Surrogate-model predictions

- CaF2 (Fm-3m), Cr migration by the interstitial mechanism, fluorite-type, charge +3: estimated HSE06 hybrid DFT migration barrier 2.3 eV
- silicon carbide (SiC) (No. 186), diffusion of the In_{Si}-V_{Si} complex, 4H, q = +3: surrogate HSE06 hybrid DFT migration barrier 5.84 eV
- BeO (P63mc), Ge migration by the interstitial mechanism, wurtzite, charge 0: surrogate HSE06 hybrid DFT migration barrier 1.09 eV
- carbon (C) (No. 227), diffusion of the Hf_{C}-V_{C} complex, diamond-cubic, q = +2: ML-predicted r2SCAN meta-GGA migration barrier 9.25 eV
- gallium phosphide (GaP), Cd_{i} migration, q = +2: surrogate r2SCAN meta-GGA migration barrier 0.77 eV
- hafnium oxide (HfO2) (No. 14), Co_{i} migration, monoclinic, q = +3: ML-predicted r2SCAN meta-GGA migration barrier 3.76 eV
- Al2O3 (R-3c), Ni migration by the interstitial mechanism, corundum, charge +3: ML-HSE06 hybrid DFT migration barrier 3.23 eV
- tungsten diselenide (WSe2) (No. 194), Pd_{i} migration, bulk 2H, q = +1: surrogate r2SCAN meta-GGA migration barrier 0.79 eV
- nickel monosilicide (NiSi) (No. 62), diffusion of the W_{Ni}-V_{Ni} complex, orthorhombic: surrogate r2SCAN meta-GGA migration barrier 2.44 eV
- yttrium oxide (Y2O3) (No. 206), Al_{i} migration, bixbyite, q = -1: surrogate r2SCAN meta-GGA migration barrier 1.31 eV
- zinc selenide (ZnSe), Nb_{i} migration, q = +1: ML-HSE06 hybrid DFT migration barrier 1.24 eV
- BAs (F-43m), Be migration by the interstitial mechanism, zinc-blende, charge +2: ML-estimated r2SCAN meta-GGA migration barrier 1.03 eV